Estimates, from a fitted model

# ML-estimated band gap [electronvolts]; ML-estimated H_V [GPa]
CrBr2.76F0.24, 1.64 1.85
AgEr2O3Cl, 3.68 3.47
K6Cd6Cu6SeS14, 1.68 1.41
VCd2PO6, 2.59 6.6
CsCl0.72I0.28, 6.92 0.223
KLi0.4Cs0.6Cl2, 7.91 0.263
AgHg2AlTe4, 0.70 0.97
Zn4As0.5P1.5Br3, 2.48 2.42
SmCu3Se0.2S2.8, 1.68 2.61
Sr8Al10B12O41, 5.94 7.3
K2VCoS4, 1.40 1.69
LiC0.99S0.98N0.99Cl0.02, 5.17 1.31
Mg2Ge0.14Si0.86, 0.79 5.3
Na0.96H0.2In1.18Sb0.66O4, 3.48 4.83
SrRuO4 (P21/c), 1.31 3.97
B10Br8, 3.16 2.99
Rb3Si2P5S18, 3.24 1.66
BaCl2O6, 7.59 1.12
InEr3S6, 2.21 3.59
Gd3WO6Br3 (P63/m), 3.42 4.33
Cs6Ho21S34O, 2.39 3.12
BaPO3, 6.63 4.68
Sn0.9Mn0.1Cl2, 3.50 0.56
Li3SmMg3O6 (P63/m), 5.80 6.9
ZnIn2Se3.51Te0.49, 1.76 1.88
Ti0.3Si0.7O2 (Fd-3m), 5.04 12.4
RbAgBr2, 3.46 0.170
Sn0.9Ca0.1Se, 0.81 0.89
DyCrO2.85Te0.15 (Pnma), 2.62 12.2
Tb6Dy3Ta2Cl3O17, 4.08 6.5
Rb2SrO2, 3.73 1.57
Al1.88Er0.12Se3, 3.05 3.16